Machine-learning estimates, not calculations

## 4H-SiC, Te replacing a C atom beside Be in place of one Si atom
estimated HSE06 results
Fermi-level-dependent binding energy at the conduction band's bottom: 2.01 eV

## monoclinic HfO2 (space group P21/c), Cd_Hf-Cr_i pair
ML-predicted HSE06 results
binding energy (Fermi level at mid-gap): 1.62 eV

## wurtzite GaN, V_N-V_N complex
estimated HSE06 results
binding energy (positive if they attract) (v_N(+1) + v_N(+3) → v_N–v_N(+4)): -0.88 eV

## α-quartz SiO2, Be_Si-H_i pair
ML-predicted HSE06 results
reaction energy gain for Be_Si(-1) + H_i(+1) → Be_Si–H_i(0): 2.51 eV